Estimated by a model fitted to DFT

- o-HfO2 (Pca21), complex of the Ni_i defect and W substituting for Hf at nearest-neighbour separation: ML-HSE06 (remark: shallow levels aren't counted) -4/-5 level, VBM-referenced 5.71 eV
- LaAlO3, Pt atom at an interstitial site in charge state +2, rhombohedral: surrogate HSE06 hopping barrier for long-range diffusion 2.25 eV
- zinc-blende GaAs, vacancy-mediated S_As (V_As partner) carrying total charge 0: ML-estimated r2SCAN migration energy 2.54 eV
- SiC (F-43m), In migration by the vacancy mechanism, 3C, on C's site, paired with a vacancy of C, charge -1: surrogate HSE06 energy barrier for diffusion (excluding formation) 5.76 eV
- wurtzite AlN, N on the Al sublattice in the first coordination shell of the B-on-Al substitution: surrogate HSE06 binding energy of the pair in charge state +1 0.84 eV
- diamond-cubic Ge (Fd-3m), single Cl interstitial with the Bi_Ge substitutional defect as its nearest neighbour: estimated HSE06 binding energy for Bi_Ge(+1) + Cl_i(0) → Bi_Ge–Cl_i(+1) 0.06 eV
- monoclinic Ga2O3, one Sr atom in place of a host Ga atom directly beside Si on the Ga sublattice: surrogate HSE06 binding energy with the Fermi level at the conduction band's bottom 0.56 eV
- α-quartz SiO2, complex of a Sn_Si substitution and Zn substituting for Si: estimated HSE06 fixed-charge binding energy for Sn_Si(0) + Zn_Si(-2) → Sn_Si–Zn_Si(-2) 0.08 eV
- zinc-blende ZnS, Mo_int carrying total charge 0: ML-predicted r2SCAN activation energy for migration 1.04 eV
- hexagonal La2O3 (P-3m1), C_La-K_La complex: ML-predicted HSE06 pair binding energy (C_La(-4) + K_La(-2) → C_La–K_La(-6)) -0.56 eV
- silicon, Pt_Si-N_i pair: ML-estimated HSE06 complex binding energy, Pt_Si(0) + N_i(+1) → Pt_Si–N_i(+1) 1.31 eV
- monoclinic ZrO2, nearest-neighbour pair of W at a site normally held by Zr and substitutional Si on the Zr site: ML-HSE06 binding energy of the complex formed via Si_Zr(-1) + W_Zr(0) → Si_Zr–W_Zr(-1) 0.12 eV